Estimated by a model fitted to DFT

{"compound": "4H-SiC", "system": "-1 state of the Bi_C-V_C pair", "method": "ML-HSE06", "energy barrier for diffusion (excluding formation) [eV]": 4.95}
{"compound": "rhombohedral LaAlO3", "system": "interstitial Cr in charge state +4", "method": "ML-predicted HSE06", "migration barrier [eV]": 2.24}
{"compound": "rutile TiO2", "system": "-4 state of vacancy-assisted Zn on Ti sites (with V_Ti)", "method": "surrogate r2SCAN", "kinetic barrier to long-range diffusion [eV]": 1.74}
{"compound": "rock-salt TaC", "system": "Mo substituting C and migrating via a C vacancy", "method": "ML-predicted r2SCAN", "hopping barrier for long-range diffusion [eV]": 4.02}
{"compound": "theta-Al2O3", "system": "empty O lattice site paired with C at an interstitial site at nearest-neighbour distance", "method": "ML-predicted HSE06", "remark": "shallow levels aren't counted", "-1/-2 level, VBM-referenced [eV]": 5.69}
{"compound": "silicon", "system": "vanadium interstitial adjacent to a substitutional Zn impurity", "method": "ML-HSE06", "pair binding energy (positive = bound) for neutral defects [eV]": 2.62}
{"compound": "GaAs", "system": "interstitial Hf atoms [+2], zinc-blende", "method": "ML-predicted r2SCAN", "migration barrier [eV]": 1.62}
{"compound": "cubic diamond (C)", "system": "interstitial Be with a single Na interstitial as its nearest neighbour", "method": "ML-predicted HSE06", "remark": "shallow levels aren't counted", "ε(0/-1) above the valence band maximum [eV]": 5.03}
{"compound": "wurtzite ZnO", "space_group": "P63mc", "system": "vacancy left by a missing Zn atom paired with the Be_Zn substitutional defect at nearest-neighbour distance", "method": "estimated HSE06", "binding energy when E_F lies at mid-gap [eV]": 0.29}
{"compound": "germanium", "system": "vacancy-mediated vanadium diffusion on the Ge sublattice, q = -1", "method": "ML-predicted DFT-r2SCAN", "migration barrier [eV]": 1.37}
{"compound": "β-Ga2O3", "system": "P on Ga's site next to Ti on Ga's site", "method": "ML-predicted HSE06", "remark": "shallow levels aren't counted", "ε(+1/0) − E_V [eV]": 3.78}
{"compound": "monoclinic HfO2", "space_group": "P21/c", "system": "Mg_Hf-P_Hf complex", "method": "estimated HSE06", "pair binding energy (Mg_Hf(-2) + P_Hf(+1) → Mg_Hf–P_Hf(-1)) [eV]": 0.96}